Machine-learning estimates for known or invented materials (not first-principles results)

Q: What does ML-DFT (r2SCAN) give for La$_3$Pt$_2$Mg$_3$ (Cmcm)?
A: The ħω_p (max) is 3.23 eV.

Q: What does ML-DFT (r2SCAN) give for CaInZn$_2$Si (I4mm)?
A: The ħω_p (max) is 5.50 eV.

Task: estimate the ML-DFT (r2SCAN) result for Mg$_2$TiCu$_3$ (R-3m).
Answer: ħω_p (max) 3.60 eV

Task: estimate the ML-DFT (r2SCAN) result for Th$_4$Ni$_5$Ge$_6$ (R3m).
Answer: ħω_p (max) 2.59 eV

Q: What does ML-DFT (r2SCAN) give for CaY$_{14}$Ni (P-6m2)?
A: The ħω_p (max) is 1.64 eV.

Q: What does ML-r²SCAN+rVV10 give for Ca$_3$YSc$_3$Te$_8$ (R-3m)?
A: The ħω_p (max) is 2.68 eV.

Q: What does ML-DFT (r2SCAN) give for NbFe2Ba (P4/mmm)?
A: The ħω_p (max) is 3.28 eV.

Q: What does ML-DFT (r2SCAN) give for Y$_3$NiGa$_5$ (P-62m)?
A: The ħω_p (max) is 2.95 eV.

Q: What does ML-DFT (r2SCAN) give for W$_2$Co$_3$Zn (P6$_3$/mmc)?
A: The ħω_p (max) is 3.64 eV.

Q: What does ML-DFT (r2SCAN) give for Er5Pd2In4 (Pbam)?
A: The ħω_p (max) is 4.20 eV.

Q: What does ML-DFT (r2SCAN) give for La2NiCr3Ga4 (P-4m2)?
A: The ħω_p (max) is 2.56 eV.

Task: estimate the ML-r²SCAN+rVV10 result for GaPdMg$_6$ (C2/m).
Answer: ħω_p (max) 6.07 eV

Task: estimate the ML-DFT (r2SCAN) result for NbMnAu2 (P4/mmm).
Answer: ħω_p (max) 5.63 eV

Q: What does ML-DFT (r2SCAN) give for Hf$_2$CuTe (P2$_1$/m)?
A: The ħω_p (max) is 4.29 eV.

Q: What does ML-r²SCAN+rVV10 give for Ba$_4$Cu$_2$Te$_6$Ir$_3$ (Pmma)?
A: The ħω_p (max) is 2.92 eV.

Q: What does ML-DFT (r2SCAN) give for Pt5SbP (Pm)?
A: The ħω_p (max) is 3.84 eV.

Q: What does ML-DFT (r2SCAN) give for ZrV$_2$InN (P4/mmm)?
A: The ħω_p (max) is 2.44 eV.

Task: estimate the ML-DFT (r2SCAN) result for La$_2$Ni$_4$Sn$_3$Tl (P-4m2).
Answer: ħω_p (max) 4.34 eV

Q: What does ML-DFT (r2SCAN) give for La$_2$Pd$_3$Zn$_2$ (C2/m)?
A: The ħω_p (max) is 4.11 eV.

Q: What does ML-DFT (r2SCAN) give for ordered Mg$_{1.5}$Zn$_{4.5}$Al (R3m)?
A: The ħω_p (max) is 6.12 eV.

Task: estimate the ML-DFT (r2SCAN) result for TiTaTc (P2$_1$/m).
Answer: ħω_p (max) 4.87 eV

Task: estimate the ML-DFT (r2SCAN) result for W$_2$Mn$_3$Cd (C2).
Answer: ħω_p (max) 2.07 eV

Task: estimate the ML-DFT (r2SCAN) result for AlGaCu6Ni8 (P2/c).
Answer: ħω_p (max) 5.23 eV

Task: estimate the ML-DFT (r2SCAN) result for Ca4Zn3Au5 (P-1).
Answer: ħω_p (max) 4.81 eV

Q: What does ML-DFT (r2SCAN) give for YMg$_4$Ag (P-62m)?
A: The ħω_p (max) is 4.67 eV.

Task: estimate the ML-DFT (r2SCAN) result for Ca2Ir3MgAl4 (P-4m2).
Answer: ħω_p (max) 4.60 eV

Task: estimate the ML-DFT (r2SCAN) result for La2Ni4Rh3Ge (P-4m2).
Answer: ħω_p (max) 2.95 eV

Task: estimate the ML-DFT (r2SCAN) result for MoInSi$_4$ (P-6m2).
Answer: ħω_p (max) 4.35 eV

Q: What does ML-DFT (r2SCAN) give for Mn$_3$Au$_2$Al$_2$ (C2/m)?
A: The ħω_p (max) is 4.22 eV.

Q: What does ML-DFT (r2SCAN) give for Ta$_6$Ga$_2$Sn$_2$Au$_2$N (C2/m)?
A: The ħω_p (max) is 3.54 eV.

Q: What does ML-DFT (r2SCAN) give for Ba7Al10Pd3Pt5 (Fmmm)?
A: The ħω_p (max) is 3.27 eV.

Task: estimate the ML-DFT (r2SCAN) result for La$_2$Pt$_8$B (Amm2).
Answer: ħω_p (max) 4.35 eV